Surrogate-model predictions

{"compound": "bixbyite Sc2O3", "system": "substitutional C on the O sublattice diffusing with a O vacancy in charge state -2", "method": "estimated HSE06", "diffusion barrier [eV]": 3.08}
{"compound": "α-Al2O3", "system": "nearest-neighbor pair of Ge in place of one Al atom and Fe in place of one Al atom", "method": "ML-predicted HSE06", "remark": "shallow levels aren't counted", "position of the +1/0 level above the VBM [eV]": 3.65}
{"compound": "4H-SiC", "space_group": "P63mc", "system": "single N interstitial directly beside the Cl-on-Si substitution", "method": "estimated HSE06", "binding energy (positive if they attract) (Cl_Si(+1) + N_i(0) → Cl_Si–N_i(+1)) [eV]": 2.53}
{"compound": "c-Si", "system": "nearest-neighbor pair of Cl at a Si site and Bi at a Si site", "method": "surrogate HSE06", "binding energy (positive if they attract) (between neutral defects) [eV]": 1.62}
{"compound": "α-quartz SiO2", "system": "substitutional Sc on the Si site and one I atom in place of a host O atom on neighbouring sites", "method": "ML-HSE06", "energy lowering upon pairing, I_O(+2) + Sc_Si(+1) → I_O–Sc_Si(+3) [eV]": 3.78}
{"compound": "monoclinic HfO2", "system": "single Mn interstitial paired with the Lu_Hf substitutional defect at nearest-neighbour distance", "method": "ML-predicted HSE06", "charge-conserving binding energy for Lu_Hf(-1) + Mn_i(0) → Lu_Hf–Mn_i(-1) [eV]": 0.16}
{"compound": "wurtzite GaN", "space_group": "P63mc", "system": "Na on Ga's site next to Si on Ga's site", "method": "ML-predicted HSE06", "binding energy (positive if they attract) (Na_Ga(-1) + Si_Ga(+1) → Na_Ga–Si_Ga(0)) [eV]": 0.84}
{"compound": "rutile SnO2", "space_group": "P42/mnm", "system": "substitutional Cl on the O sublattice next to a N atom occupying an O site", "method": "ML-estimated HSE06", "binding energy with the Fermi level at mid-gap [eV]": 0.13}